crystal & space group & system & functional & result \\
\hline
AlMg$_2$LiO$_4$ & Cmmm & neutral Li-site vacancy, Li-rich conditions & ML-DFT (r2SCAN) & E$_f$ 5.37 eV \\
AlCu$_2$BSe$_4$(102) surface & I$\bar{4}$ & from the bulk band edges & ML-DFT (r2SCAN) & ionization energy 5.21 eV \\
Sn & I4$_1$/amd & dilute Bi dopant & ML-DFT (r2SCAN) & enthalpy of solution from the pure element 0.23 eV \\
PbRuLa$_3$CsO$_8$ & Pmm2 & temperature: 300 & ML-DFT (r2SCAN) & Tr(κ$_L$)/3 of the isotopically pure material at room temperature (BTE, r2SCAN functional) 2.45 W m⁻¹ K⁻¹ \\